Estimates from a network trained on simulations (not calculations)

Within ML-r2SCAN+rVV10 with HSE06 band edges, interstitial H in Au3NbTe4 in P-43m (in the growth that favours it most) (remark: further charges may be stable) is found to have a formation energy with the Fermi level at midgap of 1.49 eV.
Within ML-r2SCAN with HSE06 band edges, a Be-site vacancy in chalcopyrite BeGeAs2 (in the growth environment that most promotes this defect) (remark: further charges may be stable) is found to have a formation energy with the Fermi level at midgap of 1.48 eV.
Within ML-r2SCAN with HSE06 band edges, Mn on Sr's site in Sr2SiO4 in P21/c (in the growth that favours it most) (remark: further charges may be stable) is found to have a formation energy with the Fermi level at midgap of 1.10 eV.
A Mn-on-In substitution in Ag2In2Se3S in C2 was studied in an ML model of the study of a defect (r2SCAN, against HSE06's band edges) (remark: further charges may be stable), where its energy of formation of the defect with the Fermi energy at the gap centre, in the growth limit that favours it equals 0.53 eV.
Sb vacancy in BeGeSb2 in I-42d (in the growth that favours it most) was studied in ML-r2SCAN with HSE06 band edges (remark: further charges may be stable), where its formation energy with the Fermi level at midgap equals 2.09 eV.
Within an ML model of the study of a defect (r2SCAN, against HSE06's band edges), interstitial H in Be2C in Fm-3m (remark: further charges may be stable) is found to have an energy of formation of the defect with the Fermi energy at the gap centre, in the growth limit that favours it of 3.20 eV.
Within ML-r2SCAN+rVV10 with HSE06 band edges, a Br-on-Te substitution in NaAlTe2 (sodium aluminum telluride) in Pna21 (in the growth environment that most promotes this defect) (remark: further charges may be stable) is found to have a formation energy with the Fermi level at midgap of 1.07 eV.
An interstitial H atom in Ag2CdTiTe4 (silver cadmium titanium telluride) in I-42m was studied in an ML model of the study of a defect (r2SCAN, against HSE06's band edges) (remark: further charges may be stable), where its energy of formation of the defect with the Fermi energy at the gap centre, in the growth limit that favours it equals 1.65 eV.